Output of a DFT surrogate for possibly hypothetical materials.

formula; theory; remark; estimated Tauc gap [eV]
GeSeS glass (atomic ratio Ge:Se:S = 9:64:27); ML-r²SCAN with HSE06's shift; "a learned potential made the glass; this method failed a lab check"; 1.8
amorphous Ge13P7As41Te39; ML-r²SCAN with HSE06's shift; "a learned potential made the glass; this method failed a lab check"; 0.6
Y–Ba–Hf–Al–O glass (16.4 at.% Y, 8.8 at.% Ba, 8.4 at.% Hf, 6.4 at.% Al and 59.9 at.% O); ML-r²SCAN with HSE06's shift; "a learned potential made the glass; this method failed a lab check"; 5.3
Ta–Ge–Ba–Zn–O glass (23.5 at.% Ta, 2.8 at.% Ge, 2.5 at.% Ba, 2.2 at.% Zn and 69 at.% O); ML-r²SCAN with HSE06's shift; "a learned potential made the glass; this method failed a lab check"; 4.7
amorphous Al85Ba6Zr6Fe3 oxide; ML-r²SCAN with HSE06's shift; "a learned potential made the glass; this method failed a lab check"; 5.1
GeSbTeSe glass (atomic ratio Ge:Sb:Te:Se = 35:27:21:17); ML-r²SCAN with HSE06's shift; "a learned potential made the glass; this method failed a lab check"; 0.4
amorphous Sn53Al38Ag9 oxide; ML-r²SCAN with HSE06's shift; "a learned potential made the glass; this method failed a lab check"; 2.7
AsTeSe glass (atomic ratio As:Te:Se = 51:23:26); ML-r²SCAN with HSE06's shift; "a learned potential made the glass; this method failed a lab check"; 1.0
amorphous Si67Al19Nb14 oxide; ML-r²SCAN with HSE06's shift; "a learned potential made the glass; this method failed a lab check"; 4.8
Zr–P–Ba–Ti–O glass (18.2 at.% Zr, 9 at.% P, 4 at.% Ba, 2 at.% Ti and 66.8 at.% O); ML-r²SCAN with HSE06's shift; "a learned potential made the glass; this method failed a lab check"; 4.9
AgAsSe glass (atomic ratio Ag:As:Se = 5:49:46); ML-r²SCAN with HSE06's shift; "a learned potential made the glass; this method failed a lab check"; 1.1
YGeTeS glass (atomic ratio Y:Ge:Te:S = 22:10:37:31); ML-r²SCAN with HSE06's shift; "a learned potential made the glass; this method failed a lab check"; 1.2
ZrAsSbSe glass (atomic ratio Zr:As:Sb:Se = 16:27:12:45); ML-r²SCAN with HSE06's shift; "a learned potential made the glass; this method failed a lab check"; 1.3
InGeSiTe glass (atomic ratio In:Ge:Si:Te = 12:41:25:22); ML-r²SCAN with HSE06's shift; "a learned potential made the glass; this method failed a lab check"; 0.4
Si–La–Al–O–N glass (33.46 at.% Si, 5.12 at.% La, 0.79 at.% Al, 30.31 at.% O and 30.31 at.% N); ML-r²SCAN with HSE06's shift; "a learned potential made the glass; this method failed a lab check"; 4.9
SnTeSe glass (atomic ratio Sn:Te:Se = 6:89:5); ML-r²SCAN with HSE06's shift; "a learned potential made the glass; this method failed a lab check"; 0.4
Ta–Al–Hf–Nb–O glass (14.2 at.% Ta, 7.2 at.% Al, 6 at.% Hf, 4.1 at.% Nb and 68.5 at.% O); ML-r²SCAN with HSE06's shift; "a learned potential made the glass; this method failed a lab check"; 4.6
AlAsTe glass (atomic ratio Al:As:Te = 43:10:47); ML-r²SCAN with HSE06's shift; "a learned potential made the glass; this method failed a lab check"; 1.5
amorphous Si9Se74Te17; ML-r²SCAN with HSE06's shift; "a learned potential made the glass; this method failed a lab check"; 1.1
amorphous Nb50Te23Si19La8 oxide; ML-r²SCAN with HSE06's shift; "a learned potential made the glass; this method failed a lab check"; 4.0
amorphous As27Si10Ge5Se58; ML-r²SCAN with HSE06's shift; "a learned potential made the glass; this method failed a lab check"; 1.7
BTeSe glass (atomic ratio B:Te:Se = 15:59:26); ML-r²SCAN with HSE06's shift; "a learned potential made the glass; this method failed a lab check"; 0.8
Al–Ta–Hf–O glass (30.3 at.% Al, 6 at.% Ta, 1.1 at.% Hf and 62.6 at.% O); ML-r²SCAN with HSE06's shift; "a learned potential made the glass; this method failed a lab check"; 5.1
amorphous Si91Sc9 oxide; ML-r²SCAN with HSE06's shift; "a learned potential made the glass; this method failed a lab check"; 6.7
amorphous Si67Al26Zr7 oxynitride with 58% N; ML-r²SCAN with HSE06's shift; "a learned potential made the glass; this method failed a lab check"; 3.9
GeAsSbTe glass (atomic ratio Ge:As:Sb:Te = 5:17:32:46); ML-r²SCAN with HSE06's shift; "a learned potential made the glass; this method failed a lab check"; 0.6
Zr–Hf–O–N glass (18.6 at.% Zr, 15.8 at.% Hf, 59 at.% O and 6.6 at.% N); ML-r²SCAN with HSE06's shift; "a learned potential made the glass; this method failed a lab check"; 4.1
Si–Al–La–O–N glass (20.4 at.% Si, 16.3 at.% Al, 4.1 at.% La, 34.9 at.% O and 24.3 at.% N); ML-r²SCAN with HSE06's shift; "a learned potential made the glass; this method failed a lab check"; 5.1
GeSbSe glass (atomic ratio Ge:Sb:Se = 6:9:85); ML-r²SCAN with HSE06's shift; "a learned potential made the glass; this method failed a lab check"; 1.4
Si–Sn–Na–O–N glass (18.8 at.% Si, 14.2 at.% Sn, 8.8 at.% Na, 34.4 at.% O and 23.9 at.% N); ML-r²SCAN with HSE06's shift; "a learned potential made the glass; this method failed a lab check"; 3.2
Y–Zr–O–N glass (39.4 at.% Y, 4.4 at.% Zr, 33.2 at.% O and 23.1 at.% N); ML-r²SCAN with HSE06's shift; "a learned potential made the glass; this method failed a lab check"; 3.1
InGeAsSb glass (atomic ratio In:Ge:As:Sb = 14:22:9:55); ML-r²SCAN with HSE06's shift; "a learned potential made the glass; this method failed a lab check"; 0.3